# A fitted model's guesses for materials that may not exist (not calculations)

We ran ML-DFT-r2SCAN on Sr2Ni3CuSb4 (P-4m2) and found that its plasma frequency is 3.9 eV.
When HfRhCu<sub>2</sub> (No. 216) is calculated with ML-DFT-r2SCAN, the plasma frequency is 5.3 eV.
We ran ML-DFT-r2SCAN on IrCu<sub>5</sub> (No. 123) and found that its plasma frequency is 5.9 eV.
We ran ML-DFT-r2SCAN on Y<sub>2</sub>ZrAuN (No. 123) and found that its plasma frequency is 3.3 eV.
When Eu<sub>2</sub>BiCaO<sub>6</sub> (No. 225) is calculated with ML-r2SCAN+U, the plasma frequency is 0.9 eV.
We ran ML-DFT-r2SCAN on La3CBi (Pnma) and found that its plasma frequency is 1.9 eV.
We ran ML-DFT-r2SCAN on Ba<sub>5</sub>TiGa<sub>6</sub>Ni<sub>2</sub>Bi (No. 1) and found that its plasma frequency is 1.7 eV.
When V<sub>2</sub>Ni<sub>3</sub>Pd<sub>4</sub> (No. 12) is calculated with ML-DFT-r2SCAN, the plasma frequency is 2.7 eV.
When La<sub>3</sub>Er<sub>3</sub>Fe<sub>4</sub>Si<sub>2</sub>Ni<sub>8</sub> (No. 6) is calculated with ML-DFT-r2SCAN, the plasma frequency is 1.7 eV.
When Th<sub>5</sub>Pd<sub>2</sub> (No. 15) is calculated with ML-DFT-r2SCAN, the plasma frequency is 2.3 eV.
We ran ML-DFT-r2SCAN on Ga3Ru2ZnGe3 (P-62m) and found that its plasma frequency is 3.6 eV.
When LaNiCuAl (No. 160) is calculated with ML-DFT-r2SCAN, the plasma frequency is 4.6 eV.
When TiAl8Si2NiRh4 (P3m1) is calculated with ML-r2SCAN, from the Fermi surface, the mean plasma frequency is 4.1 eV.
We ran ML-DFT-r2SCAN on CaFeN (P42/mmc) and found that its plasma frequency is 1.6 eV.
When Hf<sub>6</sub>BeCo<sub>5</sub> (No. 71) is calculated with ML-DFT-r2SCAN, the plasma frequency is 3.4 eV.
When La<sub>2</sub>Cu<sub>6</sub>P<sub>5</sub> (No. 139) is calculated with ML-DFT-r2SCAN, the plasma frequency is 3.5 eV.
When Fe4RhAu (F-43m) is calculated with ML-DFT-r2SCAN, the plasma frequency is 4.9 eV.
When Ba<sub>9</sub>Sr<sub>2</sub>Sc<sub>4</sub>Ir<sub>3</sub> (No. 64) is calculated with ML-r2SCAN+rVV10, the plasma frequency is 1.3 eV.
We ran ML-DFT-r2SCAN on Au2GaSi (Amm2) and found that its plasma frequency is 6.3 eV.
When AlFeW<sub>4</sub> (No. 63) is calculated with ML-DFT-r2SCAN, the plasma frequency is 3.2 eV.
We ran ML-DFT-r2SCAN on ScAlGa<sub>5</sub> (No. 65) and found that its plasma frequency is 6.2 eV.
When TaPd<sub>5</sub>Cu<sub>2</sub> (No. 139) is calculated with ML-DFT-r2SCAN, the plasma frequency is 3.3 eV.
When SrAg<sub>2</sub>GaGe (No. 129) is calculated with ML-DFT-r2SCAN, the plasma frequency is 5.2 eV.
When CaMgZnIn (No. 216) is calculated with ML-DFT-r2SCAN, the plasma frequency is 6.4 eV.
When Y<sub>5</sub>TiNb<sub>8</sub>C<sub>10</sub> (No. 166) is calculated with ML-DFT-r2SCAN, the plasma frequency is 2.6 eV.
When Cu<sub>2</sub>VO<sub>3</sub> (No. 147) is calculated with ML-r2SCAN+U, the plasma frequency is 1.5 eV.
We ran ML-DFT-r2SCAN on CsHf<sub>8</sub>Zr<sub>4</sub>N<sub>16</sub> (No. 166) and found that its plasma frequency is 1.7 eV.
When SrNi (No. 150) is calculated with ML-DFT-r2SCAN, the plasma frequency is 2.2 eV.
When Ag<sub>5</sub>Al<sub>4</sub> (No. 63) is calculated with ML-DFT-r2SCAN, the plasma frequency is 5.4 eV.
When Ni14GaGe (P4/mmm) is calculated with ML-DFT-r2SCAN, the plasma frequency is 4.2 eV.
When Zr2CoPt (Amm2) is calculated with ML-DFT-r2SCAN, the plasma frequency is 3.1 eV.
We ran ML-r2SCAN+rVV10 on Ba7CuRh3F (P-62m) and found that its plasma frequency is 1.8 eV.